Rough figures, taken from calculations and perturbed at random

* α-quartz silicon(IV) oxide, C replacing O complexed with K at an interstitial site (C_{O}–K_{i}): approximate DFT-HSE06 (remark: C_O–K_i(+3) may not be converged; the host may rearrange around C_O–K_i(+3)) binding energy (positive if they attract) (Fermi level at the valence band's top) -1.6 eV
* ZrSiO4 (zirconium(IV) silicate) in I41/amd, N replacing O complexed with N replacing O (N_{O}–N_{O}): approximate DFT-HSE06 binding energy (positive if they attract) (Fermi level at the host's own trapped electron's level) -0.53 eV
* baddeleyite (zirconium(IV) oxide), Ge replacing Zr complexed with La replacing Zr (Ge_{Zr}–La_{Zr}): approximate DFT-HSE06 binding energy (positive if they attract) (Ge_Zr(-2) + La_Zr(-1) → Ge_Zr–La_Zr(-3)) 0 eV
* C (carbon) in Fd-3m, As substitutional complexed with a Sn substitutional (As_{C}–Sn_{C}): approximate DFT-HSE06 (remark: As_C–Sn_C(0) may not be converged) binding energy (positive if they attract) (As_C(0) + Sn_C(0) → As_C–Sn_C(0)) -2.09 eV